Machine-learning estimates, not calculations

According to estimated HSE06 hybrid DFT, Ca_{Al}-P_{Al} in w-AlN has a complex binding energy (Fermi energy at the conduction band edge, > 0 is attractive) of -0.36 eV. According to ML-predicted r2SCAN meta-GGA, Ge_{i} migration in zircon-type HfSiO4 (space group I41/amd, No. 141) (q = +2) has a migration barrier of 0.82 eV. According to ML-predicted HSE06 hybrid DFT, B on Ge's site next to Ga on Ge's site in rutile GeO2 (space group P42/mnm) (remark: shallow levels aren't counted) has an acceptor ionization energy (-1/0) of 0.88 eV. According to ML-r2SCAN meta-GGA, Co_{i} migration in anatase TiO2 (space group I41/amd, No. 141) (q = +2) has a migration barrier of 0.78 eV. At the ML-HSE06 hybrid DFT level, Na_{Cd}-Li_{i} in cubic CdTe shows a complex binding energy (neutral defects, > 0 is attractive) of 1.97 eV. According to surrogate HSE06 hybrid DFT, B_{W}-F_{i} in 2H-WS2 (remark: shallow levels aren't counted) has an E(-2/-1) - E_VBM of 0.74 eV. According to surrogate HSE06 hybrid DFT, P_{O}-Be_{i} in monoclinic Ga2O3 has a complex binding energy (P_{O}^-1 + Be_{i}^+2 ⇌ (P_{O}-Be_{i})^+1, > 0 is attractive) of 1.28 eV. At the estimated HSE06 hybrid DFT level, Hf on Ga's site next to Ti on Ga's site in wurtzite GaN (space group P63mc) (remark: shallow levels aren't counted) shows an E_CBM - E(+1/+2) of 0.88 eV. According to ML-HSE06 hybrid DFT, P_{C}-H_{i} in C (space group Fd-3m, No. 227) has a complex binding energy (neutral defects, > 0 is attractive) of 2.38 eV. At the ML-estimated HSE06 hybrid DFT level, B_{Si}-F_{i} in 4H-SiC shows a complex binding energy (neutral defects, > 0 is attractive) of 3.51 eV. At the ML-estimated HSE06 hybrid DFT level, As_{O}-Ti_{Hf} in m-HfO2 shows a complex binding energy (neutral defects, > 0 is attractive) of 0.8 eV. At the ML-r2SCAN meta-GGA level, Sc migration by the interstitial mechanism in LaAlO3 (space group R-3c) (rhombohedral, charge +1) shows a migration barrier of 1.43 eV. At the ML-predicted HSE06 hybrid DFT level, Cu on Ga's site next to Re on Ga's site in zinc-blende GaAs (space group F-43m) (remark: shallow levels aren't counted) shows an E(0/+1) - E_VBM of 0.06 eV. At the estimated HSE06 hybrid DFT level, interstitial Cr next to interstitial F in CaF2 (space group Fm-3m) (remark: shallow levels aren't counted) shows an E(+2/+3) - E_VBM of 0.41 eV. At the ML-predicted r2SCAN meta-GGA level, N_{i} migration in rock salt MgO (space group Fm-3m, No. 225) (q = 0) shows a migration barrier of 1.63 eV. According to ML-HSE06 hybrid DFT, Be_{i}-H_{i} in θ-Al2O3 (space group C2/m, No. 12) has a complex binding energy (Be_{i}^0 + H_{i}^-1 ⇌ (Be_{i}-H_{i})^-1, > 0 is attractive) of 0.34 eV. At the ML-HSE06 hybrid DFT level, W_{Hf}-N_{i} in ZrHfO4 (space group Pc, No. 7) (atomically ordered alloy) (remark: shallow levels aren't counted) shows an E(+1/+3) - E_VBM of 2.03 eV. At the ML-HSE06 hybrid DFT level, Ba on Si's site next to Nb on Si's site in beta-Si3N4 (space group P63/m) shows a complex binding energy (Ba_{Si}^-2 + Nb_{Si}^+1 ⇌ (Ba_{Si}-Nb_{Si})^-1, > 0 is attractive) of 1.7 eV. According to ML-HSE06 hybrid DFT, In_{Ge}-Zn_{Ge} in diamond-cubic Ge (space group Fd-3m, No. 227) (remark: shallow levels aren't counted) has an E(-3/-2) - E_VBM of 0.61 eV. According to surrogate HSE06 hybrid DFT, Al_{Si}-Cl_{Si} in diamond cubic Si has a complex binding energy (Al_{Si}^-1 + Cl_{Si}^+2 ⇌ (Al_{Si}-Cl_{Si})^+1, > 0 is attractive) of 1.83 eV. According to estimated HSE06 hybrid DFT, P on Zr's site next to a vacancy of O in monoclinic ZrO2 (space group P21/c) has a complex binding energy (P_{Zr}^-3 + V_{O}^0 ⇌ (P_{Zr}-V_{O})^-3, > 0 is attractive) of 1.44 eV. At the ML-estimated HSE06 hybrid DFT level, Hf on Si's site next to Sc on Si's site in α-quartz SiO2 (space group P3221) shows a complex binding energy (Hf_{Si}^0 + Sc_{Si}^+1 ⇌ (Hf_{Si}-Sc_{Si})^+1, > 0 is attractive) of 0.67 eV. At the surrogate HSE06 hybrid DFT level, Se_{Zn}-V_{Zn} in zinc blende ZnSe shows a complex binding energy (Se_{Zn}^0 + V_{Zn}^-2 ⇌ (Se_{Zn}-V_{Zn})^-2, > 0 is attractive) of 0.23 eV. At the ML-estimated r2SCAN meta-GGA level, Cu_{i} migration in zinc blende InP (space group F-43m, No. 216) (q = +2) shows a migration barrier of 0.57 eV.